Rough figures, taken from calculations and perturbed at random

compound & symmetry & system & functional & remark & result \\
\hline
InGaZnO4 & P2/m & 1NN complex of the V_O defect with N at a site normally held by O, an ordered alloy & approximate HSE06 & N_O–v_O(+6) may not be converged; the host may rearrange around N_O–v_O(+4); N_O–v_O(+4) may not be converged & ε(+6/+4) measured down from the conduction band edge 2.13 eV \\
4H-SiC & P63mc & vacancy on the Si sublattice adjacent to a single B atom replacing C & approximate HSE06 & B_C–v_Si(0) can rearrange into a lower defect; B_C–v_Si(-1) can rearrange into a lower defect; B_C–v_Si can rearrange into a lower defect & transition level below conduction band (0/-1) 1.5 eV \\
beta-Ga2O3 & C2/m & Al on Ga's site next to Ca on Ga's site & approximate HSE06 & - & transition level below conduction band (+1/0) 4 eV \\
HfZrO4 & Pc & complex of an Al atom occupying a Hf site and a C atom occupying an O site, an ordered alloy & approximate HSE06 & - & 0/-3 transition level relative to the CBM (downward) 2.6 eV \\
monoclinic HfO2 & P21/c & N_i-N_i pair & approximate HSE06 & - & E_C − ε(-1/-2) 2.17 eV \\